Calculated results with some random noise added

* C (Fd-3m), interstitial H next to interstitial H: approximate HSE06 (remark: at or just beyond a band edge in HSE06) (0/+2) level relative to the valence band maximum -0.3 eV
* corundum (alumina), Ga<sub>Al</sub>-Va<sub>Al</sub> pair: approximate HSE06 (remark: Ga_Al–v_Al(+2) can rearrange into a lower defect; Ga_Al–v_Al(+1) can rearrange into a lower defect; Ga_Al–v_Al can rearrange into a lower defect) (+1/+2) level relative to the valence band maximum 0.72 eV
* A-lanthanum oxide, Sr<sub>La</sub>-H<sub>i</sub> pair: approximate HSE06 (remark: the host may rearrange around Sr_La–H_i(+1)) (0/+1) level relative to the valence band maximum 0.5 eV
* aluminum nitride, C<sub>N</sub>-Li<sub>Al</sub> pair: approximate HSE06 (remark: C_N–Li_Al can rearrange into a lower defect) (-2/-1) level relative to the valence band maximum 2.08 eV